Estimates from a network trained on simulations for possibly hypothetical materials (not calculations):

ML-r2SCAN+rVV10 run on amorphous Al21.3Ba14.6Zr5.8O58.2 (remark: a learned potential made the glass) finished: formation energy relative to the pure elements = -3.3 eV/atom
ML-r2SCAN+rVV10 run on amorphous Si53Ta47 oxide (remark: a learned potential made the glass) finished: formation energy relative to the pure elements = -3.0 eV/atom
ML-r2SCAN+rVV10 run on amorphous Zr18Ta7.4Si6.7O67.9 (remark: a learned potential made the glass) finished: formation energy relative to the pure elements = -3.3 eV/atom
ML-r2SCAN+rVV10 run on amorphous Ba53Fe26H21 at 2.381 g/cm³ (remark: a learned potential made the glass) finished: formation energy relative to the pure elements = 0.0 eV/atom
ML-r2SCAN+rVV10 run on amorphous Zn43Ge23W19In15 oxide (remark: a learned potential made the glass) finished: formation energy relative to the pure elements = -1.8 eV/atom
ML-r2SCAN+rVV10 run on amorphous Si68Ta32 oxide (remark: a learned potential made the glass) finished: formation energy relative to the pure elements = -3.0 eV/atom
ML-r2SCAN+rVV10 run on amorphous La20.2Zr8.4Hf8.1O63.3 (remark: a learned potential made the glass) finished: formation energy relative to the pure elements = -3.7 eV/atom
ML-r2SCAN+rVV10 run on amorphous Si25.8Ge4.4B3.7O66 (remark: a learned potential made the glass) finished: formation energy relative to the pure elements = -2.8 eV/atom
ML-DFT (r2SCAN) run on amorphous Fe41B27Si11Ta21 (remark: a learned potential made the glass) finished: formation energy relative to the pure elements = -0.1 eV/atom
ML-r2SCAN+rVV10 run on amorphous SiCN:H (28 at.% Si, 27 at.% C, 27 at.% N and 18 at.% H, 2.001 g/cm3) (remark: a learned potential made the glass) finished: formation energy relative to the pure elements = -0.3 eV/atom
ML-r2SCAN+rVV10 run on amorphous Ti28Sc4.8Zr1.4O65.9 (remark: a learned potential made the glass) finished: formation energy relative to the pure elements = -3.4 eV/atom
ML-DFT (r2SCAN) run on amorphous W62Li28Ti10 (remark: a learned potential made the glass) finished: formation energy relative to the pure elements = 0.4 eV/atom
ML-r2SCAN+rVV10 run on amorphous Zr17.1Ta14O69 (remark: a learned potential made the glass) finished: formation energy relative to the pure elements = -3.4 eV/atom
ML-r2SCAN+rVV10 run on amorphous Al68Ti32 oxide (remark: a learned potential made the glass) finished: formation energy relative to the pure elements = -3.3 eV/atom
ML-r2SCAN+rVV10 run on amorphous Al28Si42Se30 (remark: a learned potential made the glass) finished: formation energy relative to the pure elements = -0.4 eV/atom
ML-r2SCAN+rVV10 run on amorphous GeTeSe (atomic ratio Ge:Te:Se = 31:36:33) (remark: a learned potential made the glass) finished: formation energy relative to the pure elements = -0.1 eV/atom
ML-r2SCAN+rVV10 run on amorphous Ge29As18Sb6Te47 (remark: a learned potential made the glass) finished: formation energy relative to the pure elements = 0.1 eV/atom
ML-r2SCAN+rVV10 run on amorphous In16.7Si15.6Zn5.7O62 (remark: a learned potential made the glass) finished: formation energy relative to the pure elements = -2.3 eV/atom
ML-r2SCAN+rVV10 run on amorphous Ge19Se79Te2 (remark: a learned potential made the glass) finished: formation energy relative to the pure elements = -0.1 eV/atom
ML-r2SCAN+rVV10 run on amorphous La48Ba41Hf11 oxide (remark: a learned potential made the glass) finished: formation energy relative to the pure elements = -3.4 eV/atom
ML-r2SCAN+rVV10 run on amorphous Si49B40Ca11 oxide (remark: a learned potential made the glass) finished: formation energy relative to the pure elements = -2.8 eV/atom
ML-r2SCAN+rVV10 run on amorphous B74Si16Al10 oxide (remark: a learned potential made the glass) finished: formation energy relative to the pure elements = -2.7 eV/atom
ML-r2SCAN+rVV10 run on amorphous Nb63W21Si16 oxide (remark: a learned potential made the glass) finished: formation energy relative to the pure elements = -2.7 eV/atom
ML-r2SCAN+rVV10 run on amorphous Zn23.8Si7.5Ge7.5Ga2.9O58.2 (remark: a learned potential made the glass) finished: formation energy relative to the pure elements = -2.0 eV/atom
ML-r2SCAN+rVV10 run on amorphous In25.1Sn7.1Si5.3O62.5 (remark: a learned potential made the glass) finished: formation energy relative to the pure elements = -2.0 eV/atom
ML-DFT (r2SCAN) run on amorphous CuLaP (atomic ratio Cu:La:P = 87:9:4) (remark: a learned potential made the glass) finished: formation energy relative to the pure elements = -0.1 eV/atom
ML-r2SCAN+rVV10 run on amorphous Zr68Ga29Bi3 oxide (remark: a learned potential made the glass) finished: formation energy relative to the pure elements = -3.2 eV/atom
ML-r2SCAN+rVV10 run on amorphous Al47Ta37Zr16 oxynitride with 22% N (remark: a learned potential made the glass) finished: formation energy relative to the pure elements = -2.8 eV/atom
ML-DFT (r2SCAN) run on amorphous TaZrHf (atomic ratio Ta:Zr:Hf = 56:32:12) (remark: a learned potential made the glass) finished: formation energy relative to the pure elements = 0.2 eV/atom
ML-r2SCAN+rVV10 run on amorphous Hf69Ti24Al7 oxide (remark: a learned potential made the glass) finished: formation energy relative to the pure elements = -3.6 eV/atom
ML-r2SCAN+rVV10 run on amorphous Zr19Nb6.8Hf6.4O67.8 (remark: a learned potential made the glass) finished: formation energy relative to the pure elements = -3.5 eV/atom
ML-r2SCAN+rVV10 run on amorphous Si55C45 at 2.395 g/cm³ (remark: a learned potential made the glass) finished: formation energy relative to the pure elements = 0.3 eV/atom